Learned estimates of DFT results (not simulated directly).

When SrTcH9 in P6_3/mmc is calculated with ML-r²SCAN shifted to the HSE06 gap, the onset of direct absorption at 10 per μm is 5.42 eV.

We ran ML-r²SCAN+rVV10 shifted to the HSE06 gap on CsPbYBr6 in P312 and found that its onset of direct absorption at 10 per μm is 4.95 eV.

We ran ML-r²SCAN shifted to the HSE06 gap on BaBePH in P4/nmm and found that its onset of direct absorption at 10 per μm is 3.02 eV.

We ran ML-r²SCAN shifted to the HSE06 gap on CsW2O5(AsO4) in P2_12_12_1 and found that its onset of direct absorption at 10 per μm is 4.48 eV.

When KNa3Al4Se6 in C2/m is calculated with ML-r²SCAN+rVV10 shifted to the HSE06 gap, the onset of direct absorption at 10 per μm is 3.67 eV.

When Ga2ThF6 in Pnnm is calculated with ML-r²SCAN+rVV10 shifted to the HSE06 gap, the onset of direct absorption at 10 per μm is 4.31 eV.

We ran ML-r²SCAN shifted to the HSE06 gap on Na2Pb3ZrS6 in P1 and found that its onset of direct absorption at 10 per μm is 2.81 eV.

We ran ML-r²SCAN shifted to the HSE06 gap on LiGe2B in P4_2/nmc and found that its onset of direct absorption at 10 per μm is 2.16 eV.

We ran ML-r²SCAN+rVV10 shifted to the HSE06 gap on antimony thiophosphate in P-42c and found that its onset of direct absorption at 10 per μm is 3.17 eV.

When C13H17FO3Se in P2_1 is calculated with ML-r²SCAN+rVV10 shifted to the HSE06 gap, the onset of direct absorption at 10 per μm is 5.02 eV.

We ran ML-r²SCAN+rVV10 shifted to the HSE06 gap on CsRb2F3 in P-3m1 and found that its onset of direct absorption at 10 per μm is 8.51 eV.

We ran ML-r²SCAN shifted to the HSE06 gap on ScGaHfO5 in P2_1/m and found that its onset of direct absorption at 10 per μm is 6.52 eV.

We ran ML-r²SCAN shifted to the HSE06 gap on Ga3IrO6 in P2_1/m and found that its onset of direct absorption at 10 per μm is 4.47 eV.

We ran ML-r²SCAN+U+rVV10 shifted to the HSE06 gap on TiCl2Zn in Immm and found that its onset of direct absorption at 10 per μm is 1.69 eV.

When Ba2CoCl6 in P2_1/c is calculated with ML-r²SCAN+rVV10 shifted to the HSE06 gap, the onset of direct absorption at 10 per μm is 5.63 eV.

When CaPuBr2Cl4 in Pnma is calculated with ML-r²SCAN+U+rVV10 shifted to the HSE06 gap, the onset of direct absorption at 10 per μm is 2.99 eV.

We ran ML-r²SCAN+rVV10 shifted to the HSE06 gap on CsRb2Na3H12N6 in Cc and found that its onset of direct absorption at 10 per μm is 4.93 eV.

We ran ML-r²SCAN+rVV10 shifted to the HSE06 gap on CuCdSi3As5 in P21 and found that its onset of direct absorption at 10 per μm is 2.14 eV.

When C7H8O2Se2 in P21/c is calculated with ML-r²SCAN+rVV10 shifted to the HSE06 gap, the onset of direct absorption at 10 per μm is 3.95 eV.

We ran ML-r²SCAN+rVV10 shifted to the HSE06 gap on Si10H16Br2N2O2S in P-1 and found that its onset of direct absorption at 10 per μm is 4.53 eV.

We ran ML-r²SCAN shifted to the HSE06 gap on InZr3F15 in R-3c and found that its onset of direct absorption at 10 per μm is 8.42 eV.

We ran ML-r²SCAN shifted to the HSE06 gap on K3YBi2S6 in C2/m and found that its onset of direct absorption at 10 per μm is 3.43 eV.

When Co2Ti3O8 in R-3m is calculated with ML-r²SCAN+U shifted to the HSE06 gap, the onset of direct absorption at 10 per μm is 3.86 eV.

When sodium metaniobate in P3m1 is calculated with ML-r²SCAN shifted to the HSE06 gap, the onset of direct absorption at 10 per μm is 4.85 eV.

When MgSiO3 in C2/c is calculated with ML-r²SCAN shifted to the HSE06 gap, the onset of direct absorption at 10 per μm is 8.21 eV.

We ran ML-r²SCAN shifted to the HSE06 gap on potassium yttrium double tungstate in Pbcn and found that its onset of direct absorption at 10 per μm is 5.72 eV.

When rubidium bichromate in P2_1/c is calculated with ML-r²SCAN shifted to the HSE06 gap, the onset of direct absorption at 10 per μm is 4.25 eV.

When Tl7Bi15Br7O30 in P4/mmm is calculated with ML-r²SCAN shifted to the HSE06 gap, the onset of direct absorption at 10 per μm is 2.86 eV.

When MgCuNI in Pnma is calculated with ML-r²SCAN shifted to the HSE06 gap, the onset of direct absorption at 10 per μm is 2.09 eV.

We ran ML-r²SCAN+U shifted to the HSE06 gap on NiInTeO6 in Cmc2_1 and found that its onset of direct absorption at 10 per μm is 2.20 eV.

When Rb2MgPu3O12 in R-3m is calculated with ML-r²SCAN shifted to the HSE06 gap, the onset of direct absorption at 10 per μm is 2.97 eV.

When Cs3Rb3Sb2Te6 in Pm-3m is calculated with ML-r²SCAN+rVV10 shifted to the HSE06 gap, the onset of direct absorption at 10 per μm is 2.24 eV.